Surrogate-model predictions

Compound, Case, Theory, Remark, (+1/0) thermodynamic transition level above the valence band edge [eV]
monoclinic HfO2, complex of an interstitial nickel atom and a substitutional fluorine impurity at the oxygen site, ML-predicted HSE06, shallow levels aren't counted, 4.98